Estimates, from a fitted model

ML-estimated bandgap [eV]
CoRbSbO₄ (Pnma): 2.45
Hg₃Sb₂CoBr₃: 1.52
Be₀.₈Mg₀.₂Zn₂Se₃: 3.29
Cs4Zr3Te14: 0.98
BaCu₂Sn₀.₀₂Ge₀.₉₈S₄: 2.50
K₂PtI₆O₁₈: 2.41
Cs₂SnI₀.₇₉Br₅.₂₁: 2.27
Rb1.31Cs0.69PdCl6: 1.88
B₃S₂ClO₁₁: 6.61
Bi₂MoBa₆O₁₂: 2.63
Ba₀.₄Sr₀.₆Mg₂Bi₂: 0.25
Cu₂.₀₂Zn₀.₉₁Sn₁.₀₄S₁.₈₁Se₂.₁₉: 1.23
Tm0.2Ho0.8V2BiO8: 2.68
Ta₄Ca₂O₁₁: 3.88
Rb₁.₆Cs₀.₄SnCl₆: 4.45
Ta₂MgSr₃O₉: 4.49
CuGdS₄: 1.60
NaNb₃Bi₄O₁₂: 3.05
CS0.5O1.5: 6.46
BaY₀.₀₃Gd₀.₉₇Cl₅: 5.84
Bi₀.₉₉Gd₀.₀₁MnO₃: 0.91
P2Ni0.25Pt0.75: 0.41
Y₂ZnSe₄: 1.81
Zn₂C: 1.30